Estimates, from a fitted model

For each compound: ML-estimated elastic constant C44 [gigapascals]; ML-estimated Debye temperature [K]
NbSb: 82 341
CsNb3W2O12: 51 390
Fe0.47Ni0.53 [Fm-3m]: 124 429
Mo0.57Mn2.43: 103 413
PdPt3: 84 249
VSnN: 46.2 341
silver hydride: 23.1 233